Predictions of a model fitted to DFT for possibly hypothetical materials (not first-principles results)

tetragonal Zr₃GeO₈(001) covered by C40 NbGe₂(0001)
functional: ML-r2SCAN+rVV10
shortest interfacial contact distance: 2.00 angstrom

Nb2Rh5Ga (Pbam)
functional: ML-r2SCAN
minimum Drude plasma frequency over polarization directions: 1.71 eV

CdInAsTe (#2)
functional: ML-r2SCAN
max. phononic bandgap width: 10 cm-1

Mg2NbN3 (C2/c)
functional: ML-r2SCAN
estimated minimum direct energy gap: 2.11 eV

Mg4Ta2O9 (P-3c1)
functional: ML-r2SCAN
vibrational free energy at 298 K: 52 meV per atom

La3GeP3Ir3W2 (P1)
functional: ML-r2SCAN
magnitude of the spin polarisation P at the Fermi energy: 4.2 %

Y3LuC2S2 (P3m1)
functional: ML-r2SCAN
splitting of the top two valence bands: 0.001 eV

AgInSeS (#9)
functional: ML-r2SCAN+rVV10
vibrational free energy at 200 K: -8.2 meV per atom

Hf₄C₂BiP (#187)
functional: ML-r2SCAN
single-crystal elastic constant C11: 259 GPa

ScBiV2O8 (I-4m2)
functional: ML-r2SCAN
largest longitudinal piezoelectric stress constant: 0.33 C/m²

CaNiCoF6 (P21)
functional: ML-r2SCAN+U
vibrational zero-point energy: 49.2 meV per atom

ThHTeBr (R3m)
functional: ML-r2SCAN+rVV10 shifted to the HSE06 gap
RI at 589 nm (polarization ⊥ c): 3.03

Sr₁₁In₆O₃ (#140)
functional: ML-r2SCAN
negative ratio of transverse to axial strain: 0.220

MgGeF₄ (#15)
functional: ML-r2SCAN+rVV10 shifted to the HSE06 gap
estimated absorption threshold measured from the band-gap energy: 0.198 eV

TaTi₅Nb₂Al₃SnC₄ (#164)
functional: ML-r2SCAN
absorption cross section per unit volume of a small sphere in water from 700 to 1350 nm: 5.67 μm²/μm³

MoCoSn (#107)
functional: ML-r2SCAN
ε″ (interband, 1.25 eV): 27.9